Predictions of a model fitted to DFT for possibly hypothetical materials (not simulated directly):

With ML-r2SCAN with HSE06 band edges, we obtain for the dihafnium silicide/AlGaN2(10-10) contact (remark: this method failed a lab check) an electron barrier of 1.35 eV.
With ML-r²SCAN, we obtain for amorphous SiO2/HfO2 with an oxide layer of Mo (remark: a learned potential made the glass; this method failed a lab check; the HfO2 is largely crystalline) a threshold shift of -0.245 V.